| crystal | symmetry | case | method | remark | result |
|---|---|---|---|---|---|
| AlGaN2(10-10) covered by TaIr | - | - | ML-r2SCAN with HSE06 band edges | this method failed a lab check | n-type barrier height 1.73 eV |
| RaTi2C4 | Fd-3m | - | ML-HSE | - | estimated bandgap 0.00 eV |
| SnVF8 | F-43m | - | ML-HSE | - | estimated bandgap 3.61 eV |
| V2Pa3O10 | P21/m | - | ML-r2SCAN+U | - | ΔEf -3.48 eV/atom |
| Hg2ReO5(OH) | Cm | - | ML-HSE | - | estimated bandgap 3.60 eV |
| Y3Zr9Zn2Mo2 | Pmma | - | ML-r²SCAN | - | plasma energy 2.09 eV |
| NiZnS2 | P-4m2 | - | ML-r²SCAN | - | optical dielectric constant calculated with r2SCAN 8.6 |
| melt-quenched amorphous Ta25.65Zn3.97B0.92O69.47 | - | - | ML-r2SCAN+rVV10 | a learned potential made the glass | modulus of elasticity 92 GPa |
| AlZn on amorphous SiO2 | - | - | ML-r²SCAN | a learned potential made the glass | rigid work of separation 0.54 J/m² |
| SrxPb1−xZrO3 (x = 0.5)–Y0.5Bi0.5Sc0.25Lu0.75O3 heterointerface on KNbO3(001) | - | - | an ML model of a dielectric-dependent hybrid + SOC | this method failed a lab check | conduction band step from Sr0.5Pb0.5ZrO3 to Y0.5Bi0.5Sc0.25Lu0.75O3 0.32 eV |
| trigonal Co2AlSi2(01-11) contact on rhombohedral Ba2BiSbO6(11-20) | - | - | ML-r2SCAN+rVV10 with HSE06 band edges | this method failed a lab check | n-type barrier height 0.82 eV |
| melt-quenched amorphous Si24.6Sc10.4Al2.2O52.1N10.7 | - | - | ML-r²SCAN | a learned potential made the glass | E_form -2.76 eV/atom |
| TiRuRhGe | C2/m | - | ML-HSE | - | estimated bandgap 0.00 eV |
| Tm4Am2Cu3O12 | P1 | - | ML-r²SCAN | - | ΔEf -2.89 eV/atom |
| SrAmHf7NbO19 | C2/c | - | ML-r²SCAN | - | ΔEf -3.63 eV/atom |
| amorphous La58Al29Ta13 oxide | - | - | ML-r²SCAN | a learned potential made the glass | estimated band gap including tail states 4.13 eV |
| CoSbSe | Pmn21 | - | ML-r²SCAN | - | ΔEf -0.27 eV/atom |
| TaMo4 | I4/mmm | (215) surface | ML-r²SCAN | - | work function Φ 3.97 eV |
| melt-quenched amorphous Nb14Bi9.4Si9.1O67.4 | - | - | ML-r2SCAN+rVV10 | a learned potential made the glass | E_form -2.54 eV/atom |
| amorphous Ge31Ga9Se53S7 | - | - | ML-r2SCAN+D3 | a learned potential made the glass | E_form -0.28 eV/atom |
| amorphous Se85La15 oxide | - | - | ML-r²SCAN | a learned potential made the glass | estimated band gap including tail states 3.14 eV |
| VS2/1L HfSe2 contact | - | - | ML-r2SCAN+rVV10 | - | unrelaxed W_sep 0.27 J/m² |
| AlGaN2(000-1) covered by ZrCu5 | - | - | ML-r2SCAN with HSE06 band edges | this method failed a lab check | n-type barrier height 1.95 eV |
| SrS | Fm-3m | interstitial H atom, in the growth regime where the defect forms most readily | ML-r2SCAN+rVV10 with HSE06 band edges | further charges may be stable | defect formation energy at mid-gap 1.80 eV |
| Be2GaSi4As4P | P1 | - | ML-HSE | - | ε∞ 10.0 |
| NaSrBiO3 | P21/c | (100) surface, from the bulk band edges | ML-r²SCAN | - | valence band maximum below the vacuum level 4.89 eV |
| Ni(N2H4)(BH4) | Cc | - | ML-r2SCAN+rVV10 | - | hole effective mass mp* 5.5 m_0 |
| PrNi2Ga4 | Pnma | (001) surface | ML-r²SCAN | - | work function Φ 3.73 eV |
| Mg3TeO6 | R-3 | Fe on the Mg site, in the growth regime where the defect forms most readily | ML-r2SCAN with HSE06 band edges | further charges may be stable | defect formation energy at mid-gap 0.31 eV |
| Hf3Ga | P4_2/n | - | ML-r²SCAN | - | ΔEf -0.29 eV/atom |
| Pr2Sm3Si4 | P2_1/c | - | ML-r²SCAN | - | plasma energy 1.61 eV |
| scheelite-type HfGeO4 | - | (001) surface | ML-RPBE | - | E_ads(S) from RPBE 1.12 eV |